Surrogate-model predictions

4H-SiC, sulfur–arsenic complex (S_C–As_C)
functional: surrogate DFT-HSE06
remark: shallow levels aren't counted
(+1/0) charge transition level below the CBM: 0.02 eV

C [Fd-3m], Mg on C's site next to interstitial Cr
functional: ML-DFT-HSE06
binding energy of the complex (positive means attraction) for Mg_C[−2] + Cr_i[+1] ⇌ (Mg_C-Cr_i)[−1]: 3.92 eV

α-Al2O3 [R-3c], Li on Al's site next to Sn on Al's site
functional: ML-DFT-HSE06
binding energy of the complex (positive means attraction) for Li_Al[−2] + Sn_Al[+1] ⇌ (Li_Al-Sn_Al)[−1]: 1.2 eV

Si2N2O [Cmc2_1, orthorhombic], strontium–boron complex (Sr_Si–B_Si)
functional: ML-DFT-HSE06
binding energy of the complex (positive means attraction) for Fermi energy at mid-gap: -0.41 eV

hexagonal La2O3, tungsten–magnesium complex (W_La–Mg_La)
functional: ML-estimated DFT-HSE06
remark: shallow levels aren't counted
(+3/+2) charge transition level above the VBM: 0.43 eV

h-BN [P63/mmc], As on B's site next to N on B's site
functional: ML-predicted DFT-HSE06
remark: shallow levels aren't counted
(0/−1) charge transition level above the VBM: 4.71 eV

monoclinic ZrO2, carbon–zinc complex (C_i–Zn_Zr)
functional: ML-estimated DFT-HSE06
remark: shallow levels aren't counted
(0/−1) charge transition level above the VBM: 3.36 eV

cuprite Cu2O, migration of the manganese interstitial, 2+ charge state
functional: surrogate DFT-HSE06
migration barrier: 0.47 eV

beta-Si3N4, iron–vacancy complex (Fe_i–V_Si)
functional: ML-DFT-HSE06
binding energy of the complex (positive means attraction) for Fermi energy at the valence band edge: 4.14 eV

tetragonal SnO, migration of the tantalum interstitial, 3+ charge state
functional: ML-predicted DFT-r2SCAN
migration barrier: 1.16 eV

wurtzite GaN [P63mc], O on N's site next to interstitial Cu
functional: ML-estimated DFT-HSE06
binding energy of the complex (positive means attraction) for O_N[+1] + Cu_i[−1] ⇌ (O_N-Cu_i)[0]: 1.09 eV

diamond cubic Si [Fd-3m], interstitial Li next to interstitial N
functional: ML-predicted DFT-HSE06
binding energy of the complex (positive means attraction) for Li_i[+1] + N_i[0] ⇌ (Li_i-N_i)[+1]: 0.68 eV

α-BeO, vacancy–tellurium complex (V_Be–Te_O)
functional: ML-DFT-HSE06
binding energy of the complex (positive means attraction) for neutral pair from neutral constituents: 5.59 eV

wurtzite ZnO [P63mc], Nb on Zn's site next to a vacancy of O
functional: surrogate DFT-HSE06
remark: shallow levels aren't counted
(+2/+1) charge transition level above the VBM: 1.92 eV

ordered Hf0.5Zr0.5O2 [Pc, monoclinic], magnesium–boron complex (Mg_Zr–B_Zr), alloy with ordered site occupancy
functional: surrogate DFT-HSE06
remark: shallow levels aren't counted
(−3/−5) charge transition level above the VBM: 5.55 eV

2H-MoS2 [P6_3/mmc, hexagonal], tantalum–niobium complex (Ta_Mo–Nb_Mo)
functional: surrogate DFT-HSE06
remark: shallow levels aren't counted
(−1/−2) charge transition level above the VBM: 0.36 eV